P-3m1 PtSe2(0001) on R-3 MnTiO3(0001); ML-r²SCAN+rVV10 (remark: this method failed a lab check); work of separation: 0.58 J/m²
P2/c Lu2WO6(100) on P4/nmm CaHCl(001); ML-r²SCAN+rVV10 (remark: this method failed a lab check); work of separation: 0.59 J/m²
F-43m AlAs (110) deposited on F-43m CdSe (110); ML-r²SCAN+rVV10 (remark: this method failed a lab check); work of separation: 0.99 J/m²
I41/amd Sn(101) on Fd-3m ZnAl2S4(100); ML-r²SCAN+rVV10 (remark: this method failed a lab check); work of separation: 0.63 J/m²
Fm-3m YSe (100) deposited on Pm-3m NbO (100); ML-r²SCAN+rVV10 (remark: this method failed a lab check); work of separation: 1.89 J/m²
Fm-3m LaS(100) on Fm-3m NbN(100); ML-r²SCAN+rVV10 (remark: this method failed a lab check); work of separation: 1.17 J/m²
P6<sub>3</sub>/mmc TaS<sub>2</sub> (0001) deposited on I-4 Ni<sub>3</sub>P (110); ML-r²SCAN+rVV10 (remark: this method failed a lab check); work of separation: 1.28 J/m²
Pnma Mg2SiO4(101) on Fm-3m ZrO2(111); ML-r²SCAN+rVV10 (remark: this method failed a lab check); work of separation: 1.40 J/m²